Estimated by a model fitted to DFT

Fm-3m NaBr(110) on P21/m TiS3(10-1) by estimated r²SCAN+rVV10 → work of separation 0.26 J/m²
CaTe(100) (Fm-3m)/KMgF3(100) (Pm-3m) interface by estimated r²SCAN+rVV10 → work of separation 0.42 J/m²